According to ML-r2SCAN, of the electrons alone, at long wavelengths, CdCs2Mg3SrTe6 [P-1] has a refractive index anisotropy (Δn) of 0.103. At the ML-r2SCAN, against HSE06's band edges level, Co_i in O7Sc2Si2 [Fd-3m] shows a deepest defect level measured from the nearest band edge of 2.69 eV.